Estimates, from a fitted model

Columns: ML-estimated fundamental gap [eV]; ML-estimated thermal conductivity λ [W/(cm K)]; ML-estimated volume per atom [Å³]; ML-estimated formation enthalpy [eV/atom]; ML-estimated polycrystalline Young's modulus [GPa]
BiS0.48Se0.52I: 1.35 0.0058 31.0 -0.38 29.8
LiSc(GeO₃)₂ (Pnma, no. 62): 5.40 0.0480 11.63 -2.6 143
GeS₀.₇Se₀.₃: 1.45 0.0144 21.2 -0.34 52
SrSe4O9: 4.32 0.0120 15.31 -1.3 45.1
Hg₀.₉₄TeZn₀.₀₆: 0.14 0.0112 33.3 -0.17 38.1
barium sodium selenide BaNa₂Se₂: 3.17 0.0258 29.4 -1.7 46.1
Ba₂As₁.₃₅Bi₀.₆₅Se₅ (P2₁, no. 4): 1.23 0.00433 29.9 -1.2 43.9
rubidium lanthanum osmium selenide RbLaOsSe₄: 0.58 0.0108 28.2 -1.2 40.4
CdAg2SnS4: 1.82 0.0097 24.2 -0.43 41.3
GaAs₀.₈₉Bi₀.₁₁ (F-43m, no. 216): 0.77 0.080 23.4 -0.36 101
ZnH₂I₂O: 4.38 0.0107 23.0 -0.9 18.6
ZnH₁₇C₁₅NO₇: 3.13 0.0260 9.77 -0.38 15.8
cerium sodium selenide CeNaSe₂: 2.19 0.0171 27.6 -2.0 55
cadmium silver telluride Cd₀.₉Ag₀.₁Te: 1.24 0.0143 32.7 -0.45 36.2
tin tungsten iridium oxide Sn₄WIrO₁₀: 2.36 0.0226 13.29 -1.8 137
strontium titanium platinum oxide Sr₄Ti₃PtO₁₂ (P-1, no. 2): 2.37 0.0246 12.05 -3.0 199